Learned estimates of DFT results for real and hypothetical materials

Formula; Symmetry; Case; Functional; Remark; Charge-state transition level (+1/0) referenced to the VBM [eV]
BaGeN2; I-42d; Ge_{i}; ML-r2SCAN with HSE06 band edges; further charges may be stable; 2.29